Note: every value here is a machine-learned estimate of the named method's result; none was calculated or measured. Some random noise has been added.

In the case of Yb on Ge(110) with one Se atom in place of a host Ge atom at the interface (remark: an idealized interface), the segregation energy from surrogate r2SCAN is -4.4 eV.
The interface segregation energy that surrogate r2SCAN assigns to the F_i defect in the interfacial region of W/Si(111) (remark: an idealized interface) is -1.0 eV.
Surrogate r2SCAN predicts the interfacial dopant segregation energy for Zr at an interstitial site at the plane of contact between YGe and Si(111) (remark: an idealized interface) to be -1.8 eV.
According to surrogate r2SCAN, the minimum segregation energy (interface minus semiconductor interior, at the most favourable site) for Bi on a host lattice site at the junction of alpha-FeSi2 and Ge(001) (remark: an idealized interface) equals -1.62 eV.
Surrogate r2SCAN | the Zn-on-Si substitution at the interface between Ir2Si and Si(111) (remark: an idealized interface) | energy of segregation (dopant at the optimal interface site minus dopant in the semiconductor) | -0.8 eV
In this work, the best-site segregation energy (interface minus semiconductor interior) for an extra C atom between lattice sites where Sc meets Ge(111) (remark: an idealized interface) at the surrogate r2SCAN level is -3.4 eV.
With the surrogate r2SCAN functional, the dopant segregation energy (positive if the dopant prefers the semiconductor interior to every interface site) for one Co atom in an interstitial position at the Si(001) face beneath a layer of BaSi (relaxed from COD 2311051) (remark: an idealized interface) works out to -0.48 eV.
Method: surrogate r2SCAN; property: interfacial segregation energy; structure: Na at an interstitial site at an interface site in the Hf5Ga3/SiGe(001) stack (remark: an idealized interface); value: about -1.70 eV.
Question: For an extra Zr atom between lattice sites at the boundary between Si(111) and a film of LaGe (relaxed from COD 7222537) (remark: an idealized interface), what is the interfacial dopant segregation energy in surrogate r2SCAN? Answer: -1.6 eV.
For the interfacial dopant segregation energy for the Ti_i defect where Y5Ge3 meets Si(001) (remark: an idealized interface), the surrogate r2SCAN value is about -1.3 eV.
Checked the surrogate r2SCAN interface segregation energy (lowest-energy interface site minus semiconductor bulk site) for an extra Hf atom between lattice sites at the interface of amorphous In0.8Nb0.2O1.7 on Si(001) (remark: an idealized interface; a learned potential made the glass) and got -6.01 eV.
Going by surrogate r2SCAN, the interface segregation energy (referenced to the dopant inside the semiconductor, negative if the best interface site attracts it) for an extra Pd atom between lattice sites sitting between the Ga film and the Si(111) surface (remark: an idealized interface) should be about -1.54 eV.
Within surrogate r2SCAN, the segregation energy for Cr (bcc) on Si(001) with an extra N atom between lattice sites at the interface (remark: an idealized interface) comes to -1.2 eV.
With surrogate r2SCAN, the minimum segregation energy (interface minus semiconductor interior, at the most favourable site) for a single Pt interstitial at the Ge(001) face beneath a layer of amorphous TiO2 (remark: an idealized interface; a learned potential made the glass) is -0.6 eV.
Surrogate r2SCAN puts the solute segregation energy (energy with the dopant at its preferred interface site less that with it in the semiconductor) for one F atom in an interstitial position at the interface between Hf and Si(110) (remark: an idealized interface) at -2.4 eV.
The surrogate r2SCAN number for the interfacial segregation energy (energy at the preferred interface site, taking the semiconductor interior as zero) of a single C atom replacing Si at the Si(001) face beneath a layer of Yb (remark: an idealized interface) is -0.2 eV.
Surrogate r2SCAN | Sc2Pt on Si(110) with the S-on-Si substitution at the interface (remark: an idealized interface) | segregation energy | -2.72 eV
